Compound, Space group, System, Method, Remark, Result
WSe₂(0001) on Bi₂O₂Te(101), -, -, ML-r2SCAN+rVV10, this method failed a lab check, work of separation 0.32 J/m²
Y2Se3, Fddd, F on Se's site, ML-hybrid DFT (HSE06), further charges may be stable, transition level above valence band (+1/0) 2.05 eV